Source of all values: a machine-learned model estimating the named method's output, not calculations or measurements. Some random noise has been added.

We consider W at an interstitial site located at the Si(110)/NbGe$_{2}$ boundary (remark: an idealized interface), for which the ML-predicted r2SCAN interface segregation energy (referenced to the dopant inside the semiconductor, negative if the best interface site attracts it) is about -3.2 eV.
Our ML-predicted r2SCAN estimate of the segregation energy per dopant atom for one Bi atom in place of a host Ge atom at the interface between Y (hcp) and Ge(111) (remark: an idealized interface) is about -1.52 eV.
Here the segregation energy per dopant atom for the BaSi$_{6}$ (relaxed from COD 8103027)/Si(001) interface with Mn at an interstitial site (remark: an idealized interface) is given by ML-predicted r2SCAN as about -0.59 eV.
Within ML-predicted r2SCAN, the minimum segregation energy (interface minus semiconductor interior, at the most favourable site) for the O_i defect at the plane of contact between PdSi and Ge(111) (remark: an idealized interface) comes to -0.9 eV.
In this work, the segregation energy (energy change on moving the dopant from inside the semiconductor to its most stable interface site) for P occupying one Si site where YGa$_{2}$ meets SiGe(110) (remark: an idealized interface) at the ML-predicted r2SCAN level is -1.45 eV.
The ML-predicted r2SCAN prediction for the energy of segregation (dopant at the optimal interface site minus dopant in the semiconductor) of the Al-on-Si substitution at the buried interface of TiPt$_{3}$-covered Si(001) (remark: an idealized interface) is about -1.1 eV.
Question: For Eu on Si(001) with a single Mo interstitial at the interface (remark: an idealized interface), what is the interface segregation energy (lowest-energy interface site minus semiconductor bulk site) in ML-predicted r2SCAN? Answer: -5.3 eV.
Using ML-predicted r2SCAN, we find that the segregation energy per dopant atom for substitutional Ga at the plane of contact between La and Si(111) (remark: an idealized interface) is -1.1 eV.
At the ML-predicted r2SCAN level, the interfacial dopant segregation energy for a single Co interstitial at the plane of contact between Ca$_{0.8}$Ge$_{0.2}$O$_{1.2}$ and SiGe(001) (remark: an idealized interface; a learned potential made the glass) is -0.22 eV.
Applied to the As_Si substitutional defect at the interface that Si(001) forms with Ge$_{0.1}$Si$_{0.9}$O$_{2}$ (remark: an idealized interface; a learned potential made the glass), ML-predicted r2SCAN gives the bulk-to-interface transfer energy (dopant energy at the best interface site minus that in the semiconductor) as -0.46 eV.
